At the ML-r2SCAN+rVV10 level, non-crystalline lead-carbon-nitrogen-hydrogen (64 at.% Pb, 20 at.% C, 6 at.% N and 10 at.% H, 2.468 g/cm3) (remark: a learned potential made the glass) shows a per-atom formation energy of 0.1 eV atom⁻¹.

According to ML-r²SCAN, Np3Nb4V6Cr6Si8 (space group P4mm, no. 99) (remark: without LO-TO splitting) has a highest optical phonon frequency at Γ of 405 cm⁻¹.

At the ML-r²SCAN level, ScNi4Ag (space group F-43m, no. 216) shows an unscreened plasma frequency of 3.7 eV.

According to ML-r2SCAN+rVV10, the (100) surface of MgTi2W (space group P4/mmm) has a work function of 3.6 eV.

According to an ML model of a dielectric-dependent hybrid with spin–orbit coupling, the BiAl0.75Sc0.25O3–SrHfO3 heterointerface (substrate: PbGeO3(001)) (remark: this method failed a lab check) has a valence band step from the second layer to the first layer of 1.2 eV.

At the ML-r²SCAN level, Tb5O4(WO3)2I3 (space group C2/m) shows an electron effective mass m* of 4 m₀.

At the ML-r2SCAN with HSE06's shift level, amorphous Al59Ba20Sr13Ca8 oxynitride with 29% N (remark: a learned potential made the glass; this method failed a lab check) shows a predicted Tauc optical gap of 3.7 eV.

According to ML-r2SCAN with HSE06 band edges, an In vacancy (VIn) in Er2In4Ga3Ag9Se18 (space group C2/c, no. 15) (under the most favorable growth conditions for the defect) (remark: further charges may be stable) has a formation energy with the Fermi level at midgap of 1.5 eV.

According to ML-r2SCAN+rVV10, C4H12N2O9SU (space group C2/m) has an electron effective mass m* of 39 m₀.

At the ML-HSE level, K3AuSn4 (space group Pmmn, no. 59) shows a predicted band gap Eg of 0.8 eV.

At the ML-r2SCAN, without spin-orbit coupling, over all directions level, Ba3ScTa3InN9 (space group P21/m, no. 11) shows an electron effective mass m* of 0.9 m₀.

At the ML-r2SCAN+D3 level, non-crystalline silicon-tellurium-selenium (7 at.% Si, 4 at.% Te and 89 at.% Se) (remark: a learned potential made the glass) shows a predicted gap without tail states of 1.6 eV.